ML-r²SCAN+rVV10 gives amorphous In$_{0.73}$Al$_{0.16}$Sn$_{0.11}$O$_{1.55}$ (remark: a learned potential made the glass) an E-modulus of 114 GPa.